Within ML-RPBE, the (11-20) surface of InIrO (P-3) is found to have an energy of oxygen adsorption with the revised Perdew–Burke–Ernzerhof (RPBE) functional of 0.90 eV.
AgHg2GaS4 (I-42m, no. 121) was studied in ML-DFT-r2SCAN, where its K0 equals 63 GPa.
Zn2Ag6SnGe4 (Immm, no. 71) was studied in ML-r2SCAN+rVV10, where its K0 equals 86 GPa.
Within ML-r2SCAN+rVV10, amorphous Sb6Ti7Se87 (remark: a learned potential made the glass) is found to have an elastic modulus of 14.6 GPa.
Co3Sn2Rh3Au4 (110) (Fm-3m, no. 225) was studied in ML-DFT-r2SCAN, where its surface formation energy equals 1.22 J m⁻².
Within ML-GW (G0W0 from r2SCAN), Bi2Te3 (C2/m) is found to have a predicted energy band gap of 0.61 eV.
Within ML-DFT-r2SCAN, ScZnIn (P-62m) is found to have a modulus of rigidity of 50 GPa.
Mn2Ge3O8 (C2/m, no. 12) was studied in ML-r2SCAN, quasi-harmonic to first order, where its r2SCAN-calculated average linear thermal expansivity at T = 300 K equals 7.2 ppm/°C.
Al_Ge in Ge2SSe (R3m, no. 160) was studied in ML-DFT-HSE06 (remark: further charges may be stable), where its trap level Et − Ev (0/−1) equals 0.30 eV.
CaSr2Sb2 (P-3m1, no. 164) was studied in ML-r2SCAN+rVV10, where its K0 equals 31.1 GPa.
a SrHfO3/CaSnO3 heterostructure, strained to Sr0.5Ca0.5SnO3 (001) was studied in an ML model of a dielectric-dependent hybrid + SOC (remark: this method failed a lab check), where its Ec(second layer) - Ec(first layer) equals -1.85 eV.
Within ML-r2SCAN+rVV10, BNF2 (Pmma, no. 51) is found to have a predicted energy band gap of 4.22 eV.
Sb_i in InAl3Sb4 (P-43m, no. 215) was studied in ML-r2SCAN+rVV10 with HSE06 band edges (remark: further charges may be stable), where its trap level Et − Ev (0/−1) equals 0.89 eV.
BiCo(PO4)2 (P-3m1) was studied in ML-r2SCAN+U, where its me* equals 7.0 m0.
Within ML-DFT-HSE06, Cs2Sr3I8 (C2/m) is found to have a predicted energy band gap of 5.05 eV.
Within ML-r2SCAN+rVV10, P4/nmm BiOI(001) on I41/amd NbBO4(100) (remark: this method failed a lab check) is found to have a W_sep of 0.26 J m⁻².
Y2Ag5F12 (20-1) (C2/m, no. 12) was studied in ML-DFT-r2SCAN, where its surface formation energy equals 0.34 J m⁻².
Zn2WO5 (Cmcm, no. 63) was studied in ML-DFT-r2SCAN (remark: without LO-TO splitting), where its highest phonon wavenumber at q = 0 (without LO–TO splitting) equals 898 cm⁻¹.
Within ML-r2SCAN+rVV10, C14H6F8Si (C2/c, no. 15) is found to have a me* of 3.9 m0.
Within ML-DFT-r2SCAN, a-ZrO2 with a crystalline TaScC2 overlayer, with 7 O/nm² at the interface (remark: a learned potential made the glass; this method failed a lab check) is found to have an effective gate work function φm,eff of 3.68 eV.
a SrHfxTi1−xO3 (x = 0.5)/Sr0.5Ca0.5Zr0.5Hf0.5O3 heterostructure, strained to LaScO3 (001) was studied in an ML model of a dielectric-dependent hybrid + SOC (remark: this method failed a lab check), where its Ev(first layer) - Ev(second layer) equals 0.41 eV.
Within ML-DFT-r2SCAN, WPd4Ag (Cmcm, no. 63) is found to have an ωp of 3.86 eV.
Within ML-r2SCAN+rVV10, amorphous (HfO2)0.48(MgO)0.31(WO3)0.18(SiO2)0.03 (remark: a learned potential made the glass) is found to have a formation energy of -3.16 eV per atom.
Within ML-r2SCAN+rVV10, CdSeO3(H2O) (2L) (remark: this method failed a lab check) is found to have a work of separation W_sep of 0.256 J m⁻².
monolayer ZrS2 contacted by TiN(100) was studied in ML-r2SCAN+rVV10 with HSE06 band edges (remark: this method failed a lab check), where its Schottky barrier Φn equals 0.28 eV.
Within ML-r2SCAN with HSE06 band edges, Mn_Zn in ZnV2O6 (Pbcn, no. 60) (remark: further charges may be stable) is found to have a trap level Et − Ev (+1/0) of 2.12 eV.
Ni-doped Rh at 650 K was studied in ML-DFT-r2SCAN, where its free energy of solute segregation to grain boundaries equals -0.21 eV.
Sr3CaZn3Ag3 (R3) was studied in ML-DFT-r2SCAN, where its modulus of rigidity equals 11.9 GPa.
LaFe on amorphous Al2O3 with 4.5 O/nm² between them was studied in ML-DFT-r2SCAN (remark: a learned potential made the glass), where its unrelaxed work of adhesion equals 2.55 J m⁻².
CaSnO3(010) (Pnma) covered by BiO2(100) (C2/c) was studied in ML-r2SCAN+rVV10 with HSE06 band edges, where its Ev(film) - Ev(substrate) equals 0.01 eV.
Within ML-r2SCAN+rVV10 with HSE06 band edges, Va_Cu in Cu2CdSiTe4 (I-42m, no. 121) (remark: further charges may be stable) is found to have a trap level Et − Ev (0/−1) of 0.03 eV.
Sr2InSn (P21/m, no. 11) was studied in ML-DFT-r2SCAN, where its ωp equals 2.12 eV.